Estimates, from a fitted model

compound | ML-estimated Debye temperature [K]
CuTi2C: 465
La2CdTe2Pb2O12: 322
W2DyKO8: 316
Ca3.2Y0.8Bi3: 202
OAu: 185
Ce3S20Si6: 271
Bi2Be3: 233
AlGa4: 284
Pr7Ni4.37Ge3.63In6: 252
PrCo0.8Ru1.2Si2: 386
AgInLa: 203
W2Zn3O7: 361
K2Co6Al19: 480
SnAg2BaS2Se2: 172
CsCdP: 193
Tb0.4Er0.6: 177
GdCo1.7Ir1.3: 227
Hf2CN: 529
Ni3Tl2 (No. 194): 226
Ag13La (No. 226): 209
CaAg1.66Au0.2P2 (No. 139): 259
BiHf3: 165
BiRhP: 321
ZrNbTa: 195